Approximate values from a learned model for known or invented materials (not calculations).

We ran ML-hybrid DFT (HSE06) on BaCr₄Si₅O₁₇ (P2₁/m) and found that its electronic contribution to the dielectric constant is 3.26. We ran ML-DFT (r2SCAN) on Ga3SeI3Br4 (P3m1) and found that its r2SCAN-calculated ε_inf is 4.04. When the HfN/Ga₂AsP(110) contact is calculated with ML-DFT (r2SCAN), the interface energy E_int is 1.29 J/m^2. When a W_{Nb} center in scheelite lanthanum niobate is calculated with ML-DD-RSH-CAM (remark: further charges may be stable), the (+/0) donor level above the valence band is 5.12 eV. When Mn₂Ge₃HPd₈ (R3m) is calculated with ML-DFT (r2SCAN), the bulk modulus K is 148 GPa. We ran ML-DFT-PBEsol on the (001) surface of YbPdSn (Pnma) and found that its specific surface energy is 1.27 J/m^2. When Y₂NbTl₂AsCl₂₂ (P2₁) is calculated with ML-r2SCAN+rVV10, the electron effective mass is 3.4 m_e. We ran ML-DFT (r2SCAN) on Mg₃Ge₄Al₂ (C2/m) and found that its plasma energy ħω_p is 3.51 eV. We ran ML-r2SCAN+rVV10 on Cmcm TiSi2(010) on Fm-3m Fe3Al(110) (remark: this method failed a lab check) and found that its interface separation energy is 4.04 J/m^2. When a cubic NaCl(100)/monoclinic Ga₂O₃(100) stack is calculated with ML-r2SCAN+rVV10 with HSE06 band edges, the VBO (NaCl relative to Ga₂O₃) is 0.04 eV. When the (111) surface of BaSc₂Se₄ (P2/m) is calculated with ML-DFT (r2SCAN), the valence band maximum below the vacuum level is 5.09 eV. We ran ML-r2SCAN+rVV10 on 1L-PtS₂ contacted by HfN(100) and found that its unrelaxed interfacial cleavage energy is 2.63 J/m^2.